Within ML-r²SCAN, Ag2CdGeTe2S2(11-2) (C2) (from the bulk band edges) is found to have a VBM depth below vacuum of 5.52 eV.